Neural-network predictions for possibly hypothetical materials (not calculations):

ML-HSE06+SOC predicts that the interface of AlP₀.₃₇₅As₀.₆₂₅ with Ga₀.₃₁₂₅Al₀.₆₈₇₅P, coherently strained to (001)-oriented Al₀.₈₁₂₅Ga₀.₁₈₇₅P (remark: this method failed a lab check) has a hole barrier from the first layer into the second of 0.3 eV.
ML-HSE06+SOC predicts that In0.3125Ga0.6875As/In0.25Ga0.75As0.625Sb0.375 on InAs(001) (remark: this method failed a lab check) has a hole barrier from the first layer into the second of -0.2 eV.
ML-HSE06+SOC predicts that the interface of Ge with GaSb₀.₅P₀.₅, coherently strained to (001)-oriented AlSb (remark: this method failed a lab check) has a hole barrier from the first layer into the second of 0.4 eV.
ML-HSE06+SOC gives the interface of GaAs with Sn₀.₀₆₂₅Ge₀.₉₃₇₅, coherently strained to (001)-oriented GaAs (remark: this method failed a lab check) a hole barrier from the first layer into the second of -0.7 eV.
ML-HSE06+SOC gives the interface of In₀.₈₇₅Al₀.₁₂₅As₀.₆₈₇₅P₀.₃₁₂₅ with In₀.₈₁₂₅Al₀.₁₈₇₅As₀.₉₃₇₅P₀.₀₆₂₅, coherently strained to (110)-oriented GaSb (remark: this method failed a lab check) a hole barrier from the first layer into the second of 0.0 eV.
ML-HSE06+SOC gives the interface of MgS with Ge₀.₀₃₁₂₅Si₀.₉₆₈₇₅, coherently strained to (001)-oriented Zn₀.₃₁₂₅Mg₀.₆₈₇₅S (remark: this method failed a lab check) a hole barrier from the first layer into the second of -2.1 eV.
ML-HSE06+SOC predicts that the interface of Al₀.₅₆₂₅Ga₀.₄₃₇₅P₀.₂₅Sb₀.₇₅ with ZnTe, coherently strained to (001)-oriented In₀.₃₇₅Al₀.₆₂₅As (remark: this method failed a lab check) has a hole barrier from the first layer into the second of 0.3 eV.
ML-HSE06+SOC gives the interface of Si₀.₇₅Ge₀.₁₅₆₂₅As₀.₀₉₃₇₅ with Si₀.₇₁₈₇₅Ge₀.₁₈₇₅Ga₀.₀₉₃₇₅, coherently strained to (110)-oriented Si₀.₅Ge₀.₅ (remark: this method failed a lab check) a hole barrier from the first layer into the second of -0.1 eV.